Predictions of a model fitted to DFT for materials that may not exist (not calculations)

Formula & Symmetry & Functional & ε$_{s}$ \\
\hline
tetragonal Cs$_{2}$HfCl$_{5}$F & I4mm, #107 & ML-r2SCAN and r2SCAN+rVV10 & 5.86 \\
CsCaDySe3 & P21/c & ML-r2SCAN and r2SCAN+rVV10 & 11.5 \\
triclinic Rb$_{3}$Ba$_{2}$WReSiO$_{12}$ & P$\bar{1}$, #2 & ML-r2SCAN meta-GGA & 9.1 \\
orthorhombic Sr$_{2}$MnHfS$_{5}$ & Cmc2$_{1}$, #36 & ML-r2SCAN meta-GGA & 22.1 \\
orthorhombic NaBa$_{2}$TcN$_{4}$ & Pmmn, #59 & ML-r2SCAN and HSE06 & 14.0 \\
rhombohedral NaPb$_{2}$BiO$_{6}$ & R3, #146 & ML-HSE06 hybrid DFT & 25.2 \\
tetragonal Ca$_{2}$MgGa$_{4}$GeS$_{10}$ & I4/m, #87 & ML-r2SCAN and r2SCAN+rVV10 & 19.8 \\
rhombohedral ZnAcAlO$_{4}$ & R3m, #160 & ML-r2SCANh & 17.7 \\